rhombohedral CsGeI3(11-20) with a L12 CuAu3(100) overlayer by ML-r2SCAN+rVV10 (remark: this method failed a lab check) → work of separation 0.67 J m⁻²
RbNaTiO3(101) (space group Cmcm, #63) by ML-r2SCAN → ionization energy 4.82 eV
SrCa2Al2N4(13-1) (space group C2, #5), from the bulk band edges by ML-r2SCAN → ionization energy 3.03 eV
hexagonal MgTe(10-10) with a C40 NbGe2(0001) overlayer by ML-r2SCAN+rVV10 (remark: this method failed a lab check) → work of separation 0.94 J m⁻²
Si3Ge9N16 (space group Cmcm, #63) by ML-r2SCAN → bulk modulus B 205 GPa
amorphous Si36Te55Se9 by ML-r2SCAN+rVV10 (remark: a learned potential made the glass) → Young's modulus (Y) 17.2 GPa
film of In(101) on bixbyite-structured Sc2O3(110) by ML-r2SCAN+rVV10 with HSE06 band edges → n-type SBH 1.93 eV
BiOI monolayer/Sb(0001) interface by ML-r2SCAN+rVV10 → work of separation without relaxation 0.23 J m⁻²
MgNiP2O7 (space group P21/c, #14) by ML-PBEsol+U (remark: without LO-TO splitting) → top zone-centre optical mode 1204 1/cm
KLiTe (space group P4/nmm, #129), substitutional Ba on the K site (Ba(K)) by ML-DD-RSH-CAM (remark: further charges may be stable) → charge-state transition level (+/0) referenced to the VBM 3.83 eV
Th3CrIr3RuO(001) (space group Cmc21, #36) by ML-r2SCAN → specific surface energy 1.63 J m⁻²
Ba2SrAg2 (space group P4/mbm), (100) surface by ML-r2SCAN → work function 2.49 eV
B in Ti at 600 K by ML-r2SCAN → ΔG_seg at grain boundaries -0.38 eV
CrCu3 (space group P4/mmm), (111) surface by ML-r2SCAN → specific surface energy 1.76 J m⁻²
BaZnSnS4 (space group Fdd2, #43), substitutional Br on the S site (Br(S)) by ML-HSE06 (remark: further charges may be stable) → charge-state transition level (0/-) referenced to the VBM 2.34 eV
amorphous Al41Mg33Si26 oxide by ML-r2SCAN (remark: a learned potential made the glass) → estimated electronic gap counting tail states 4.09 eV
bismuth(III) phosphate (space group P-3, #147), substitutional N on the O site (N(O)) by ML-r2SCAN with HSE06 band edges (remark: further charges may be stable) → charge-state transition level (0/-) referenced to the VBM 1.73 eV
Sr2ScAg6HgW (space group P-3m1, #164) by ML-r2SCAN → bulk modulus B 63 GPa
monolayer Bi2Se3 on As(01-12) by ML-r2SCAN+rVV10 → work of separation without relaxation 0.33 J m⁻²
monolayer GeS on CoSi2(111) by ML-r2SCAN+rVV10 → work of separation without relaxation 1.18 J m⁻²
trimanganese carbide (space group P-3m1, #164) by ML-r2SCAN+D4 → shear elastic modulus 79 GPa
Fe6Zn2B (space group Immm) by ML-PBEsol → electrical resistivity at 300 K 36.5 μΩ-cm
Rb2Sn4TeI8 (space group I4/m) by ML-HSEsol → estimated band-gap energy 2.15 eV
SrF5 (space group P1, #1) by ML-HSE06 → electronic contribution to the dielectric constant 2.67